Estimated by a model fitted to DFT

| compound | symmetry | system | functional | remark | result |
|---|---|---|---|---|---|
| hafnon, HfSiO4 | - | N_O-Nb_Si complex | estimated HSE06 | shallow levels aren't counted | ε(+1/0) − E_V 1.79 eV |
| bixbyite Sc2O3 | - | Al on Sc's site next to Hf on Sc's site | ML-estimated HSE06 | shallow levels aren't counted | (+1/-1) level measured from the valence band maximum 5.2 eV |
| A-type La2O3 | - | Ti occupying one La site as a nearest neighbour of the Ca_La substitutional defect | ML-estimated HSE06 | shallow levels aren't counted | 0/-1 level relative to the VBM 3.99 eV |
| germanium | - | P on Ge's site next to interstitial Na | surrogate HSE06 | shallow levels aren't counted | +2/0 charge-state transition energy above the VBM 0.52 eV |
| 3C-SiC | - | boron at a carbon site paired with scandium at a carbon site | ML-estimated HSE06 | shallow levels aren't counted | ε(0/-1) referenced to the valence band edge 1.7 eV |
| 2H-WSe2 | - | Cd on W's site next to Nb on W's site | estimated HSE06 | shallow levels aren't counted | E(0/-1) − E_VBM 0.23 eV |
| bulk 2H-MoS2 | - | first-neighbour pair formed by a single Li atom replacing Mo and substitutional Li on the Mo site | ML-HSE06 | shallow levels aren't counted | 0/-1 ionization level above the VBM 0.17 eV |
| C | Fd-3m | first-neighbour pair formed by one Se atom in place of a host C atom and Ge at a site normally held by C | ML-HSE06 | shallow levels aren't counted | transition level above valence band (+1/0) 3.25 eV |
| zinc-blende InP | F-43m | complex of chlorine in place of one phosphorus atom and gallium on the phosphorus site | surrogate HSE06 | shallow levels aren't counted | +3/+2 level, VBM-referenced 0.02 eV |
| CaF2 | Fm-3m | Te_F substitution beside Mg at a Ca site | ML-HSE06 | shallow levels aren't counted | transition level for +1/0 relative to the VBM 3.78 eV |
| β-Ga2O3 | - | carbon substituting for oxygen next to phosphorus replacing a gallium atom | ML-HSE06 | shallow levels aren't counted | +6/+2 ionization level above the VBM 1.75 eV |
| β-Si3N4 | - | complex of a Hf_Si substitution and a La_Si substitution | ML-HSE06 | shallow levels aren't counted | +1/0 level, VBM-referenced 0.66 eV |
| wurtzite GaN | P63mc | P in place of one N atom paired with W substituting for Ga | estimated HSE06 | shallow levels aren't counted | (+2/+1) level measured from the valence band maximum 1.8 eV |
| bulk 2H-WS2 | - | first-neighbour pair formed by Cl at a site normally held by S and Ca substituting for W | ML-estimated HSE06 | shallow levels aren't counted | transition level above valence band (0/-1) 0.23 eV |
| α-quartz SiO2 | P3221 | extra O atom between lattice sites directly beside Mg on the Si sublattice | ML-estimated HSE06 | shallow levels aren't counted | thermodynamic charge transition level (+1/0) from the valence band 1.37 eV |
| Si2N2O | Cmc21 | Sc on Si's site next to a vacancy of Si | ML-predicted HSE06 | shallow levels aren't counted | ε(+1/0) referenced to the valence band edge 1.02 eV |
| α-Al2O3 | - | one Ti atom in place of a host Al atom in the first coordination shell of Sr on the Al sublattice | surrogate HSE06 | shallow levels aren't counted | 0/-1 level, VBM-referenced 4.7 eV |
| rhombohedral LaAlO3 | - | one Y atom in place of a host Al atom adjacent to one C atom in place of a host Al atom | ML-predicted HSE06 | shallow levels aren't counted | location of ε(-1/-2) above the valence band edge 5.12 eV |
| HfZrO4 | Pc | selenium at an oxygen site beside nitrogen at an oxygen site, an ordered alloy | surrogate HSE06 | shallow levels aren't counted | -1/-3 level, VBM-referenced 5.56 eV |
| diamond cubic silicon | - | pair made of substitutional selenium and a vanadium interstitial defect | surrogate HSE06 hybrid DFT | shallow levels aren't counted | ε(+2/+1) − Ev 0.12 eV |
| w-AlN | - | nearest-neighbor pair of substitutional manganese on the aluminum sublattice and magnesium in place of one aluminum atom | estimated HSE06 | shallow levels aren't counted | 0/-1 ionization level above the VBM 1.84 eV |
| bixbyite In2O3 | Ia-3 | Ge on the In sublattice and the N interstitial side by side | ML-HSE06 | shallow levels aren't counted | ε(+3/+2) above the valence band maximum 0.95 eV |
| monoclinic HfO2 | - | La at a site normally held by Hf paired with a vacancy left by a missing Hf atom at nearest-neighbour distance | ML-predicted HSE06 | shallow levels aren't counted | thermodynamic -1/-3 level above the valence band 2.14 eV |
| anatase TiO2 | I41/amd | interstitial C atom and substitutional Mn on the Ti site side by side | surrogate HSE06 | shallow levels aren't counted | energy of the +4/+3 transition above the valence band top 1.54 eV |
| cubic BN | - | single O atom replacing N as a nearest neighbour of Sc at a site normally held by B | ML-estimated HSE06 | shallow levels aren't counted | (0/-1) level measured from the valence band maximum 4.87 eV |
| cubic BAs | - | nearest-neighbour pair of Mg substituting for B and Mg substituting for B | estimated HSE06 | shallow levels aren't counted | position of the -1/-2 level above the VBM 0.47 eV |
| wurtzite ZnO | - | interstitial C as a nearest neighbour of the Ag-on-Zn substitution | ML-HSE06 | shallow levels aren't counted | +1/0 charge-state transition energy above the VBM 1.65 eV |
| zinc-blende CdTe | - | nearest-neighbour configuration of As substituting for Te and one Ge atom in place of a host Cd atom | estimated HSE06 | shallow levels aren't counted | location of ε(+1/-1) above the valence band edge 1.18 eV |
| In0.5Ga0.5As, with In and Ga in alternate (001) planes (the real alloy is mostly random) | - | tin on the gallium site paired with interstitial hydrogen | ML-HSE06 | shallow levels aren't counted | transition level above valence band (+2/0) 0.46 eV |
| monoclinic ZrO2 | - | Mo_Zr-S_O complex | surrogate HSE06 | shallow levels aren't counted | transition level above valence band (+2/+1) 2.74 eV |
| cubic Y2O3 | - | nearest-neighbour pair of the Nb-on-Y substitution and the Sn-on-Y substitution | ML-HSE06 | shallow levels aren't counted | 0/-1 thermodynamic level (from VBM) 4.43 eV |
| zircon, ZrSiO4 | - | La on the Zr site beside As substituting for O | ML-predicted HSE06 | shallow levels aren't counted | transition level for -1/-2 relative to the VBM 3.47 eV |